Estimated by a model fitted to DFT

Compound; Space group; Case; Theory; Result
α-quartz GeO₂; -; oxygen–sulfur complex (Oᵢ–S_O); ML-estimated HSE06 hybrid DFT; binding energy ((S_O–Oᵢ)[+3] from S_O[+2] + Oᵢ[+1], positive means attraction) 1.92 eV
monoclinic HfO₂; -; nitrogen–calcium complex (Nᵢ–Ca_Hf); ML-HSE06 hybrid DFT; binding energy ((Ca_Hf–Nᵢ)[−1] from Ca_Hf[−2] + Nᵢ[+1], positive means attraction) 1.2 eV
rutile SnO₂; -; strontium–phosphorus complex (Sr_Sn–P_Sn); surrogate HSE06 hybrid DFT; binding energy ((P_Sn–Sr_Sn)[+2] from P_Sn[+1] + Sr_Sn[+1], positive means attraction) 0.97 eV
GaAs; -; silicon–barium complex (Si_As–Ba_Ga); surrogate HSE06 hybrid DFT; binding energy (neutral defects, positive means attraction) 0.89 eV
zinc-blende InP; F-43m; Fe on In's site next to Ge on In's site; surrogate HSE06 hybrid DFT; binding energy (Fermi energy at the conduction band edge, positive means attraction) 0.26 eV
alpha-quartz SiO2; P3221; As on O's site next to a vacancy of O; ML-HSE06 hybrid DFT; binding energy ((As_O–V_O)[+1] from As_O[+1] + V_O[0], positive means attraction) 2.73 eV
4H-SiC; P6₃mc; sulfur–phosphorus complex (S_Si–P_Si); ML-predicted HSE06 hybrid DFT; binding energy ((P_Si–S_Si)[+1] from P_Si[+1] + S_Si[0], positive means attraction) 0.47 eV
MgO; -; nickel–fluorine complex (Niᵢ–F_O); estimated HSE06 hybrid DFT; binding energy ((F_O–Niᵢ)[0] from F_O[+1] + Niᵢ[0] + e⁻, positive means attraction) 0.63 eV
theta-Al₂O₃; C2/m; tungsten–manganese complex (W_Al–Mn_Al); ML-estimated HSE06 hybrid DFT; binding energy ((Mn_Al–W_Al)[+4] from Mn_Al[+1] + W_Al[+3], positive means attraction) -1.43 eV
2H-WSe₂; P6₃/mmc; hydrogen–manganese complex (Hᵢ–Mn_W); estimated HSE06 hybrid DFT; binding energy ((Mn_W–Hᵢ)[0] from Mn_W[−1] + Hᵢ[+1], positive means attraction) 0.79 eV
wurtzite ZnO; P63mc; P on Zn's site next to interstitial Mn; ML-estimated HSE06 hybrid DFT; binding energy (Fermi energy at the conduction band edge, positive means attraction) 0.96 eV
cubic Y₂O₃; -; sulfur–sulfur complex (S_O–S_O); ML-predicted HSE06 hybrid DFT; binding energy ((S_O–S_O)[+4] from S_O[+2] + S_O[+2], positive means attraction) 0.73 eV